These calculated values have been blurred a little, so none is exact

- ZrN (Fm-3m), Ga migration by the vacancy mechanism, rock-salt, on Zr's site, paired with a vacancy of Zr: approximate r²SCAN (remark: The lowest form has the vacancy as far from the guest as the definition allows, so they may repel, and be kept together only by the definition) migration barrier (in all three dimensions) 3.26 eV
- alpha-quartz SiO2 (P3221), C on O's site next to Mg on Si's site: approximate HSE06 (remark: C_O–Mg_Si(-3) may not be converged) binding energy (positive if they attract) (C_O(-1) + Mg_Si(-2) → C_O–Mg_Si(-3)) -1.53 eV
- monoclinic HfO2 (P21/c), (Va_O–Va_O) defect complex: approximate HSE06 (remark: at or just beyond a band edge in HSE06) transition level above valence band (-3/-4) 5.4 eV
- tetragonal SnO (P4/nmm), La interstitial migration, tetragonal, q=+3: approximate r²SCAN (remark: In r2SCAN a form with the displaced host atom further from the guest, or the host further rearranged, lies up to 0.3 eV below the lowest compact form) migration barrier (within the (0 0 1) plane) 1.61 eV
- rutile GeO2 (P42/mnm), Sb on Ge's site next to a vacancy of O: approximate HSE06 binding energy (positive if they attract) (Sb_Ge(+1) + v_O(+2) → Sb_Ge–v_O(+3)) -1.65 eV
- bixbyite In2O3, (Hf_In–O_i) defect complex: approximate HSE06 transition level above valence band (+1/-1) 1.86 eV
- h-BN (P63/mmc), (Be_B–H_i) defect complex: approximate HSE06 binding energy (positive if they attract) (between neutral defects) 5.59 eV
- monoclinic ordered Hf0.5Zr0.5O2 (Pc), (Mg_Hf–Y_Hf) defect complex, an ordered alloy: approximate HSE06 (remark: the host may rearrange around Mg_Hf–Y_Hf(+1); Mg_Hf–Y_Hf can rearrange into a lower defect) transition level above valence band (+1/0) 0.48 eV